compound & theory & remark & result \\
\hline
amorphous Si50Na25Ba25 oxide & ML-r2SCAN+rVV10 & a learned potential made the glass & density ρ 3.5 g/cm^3 \\
CuAlSb₂Se₆ in bilayer form & ML-r2SCAN+rVV10 & this method failed a lab check & reversible work of separation per unit interface area 0.32 J/m2 \\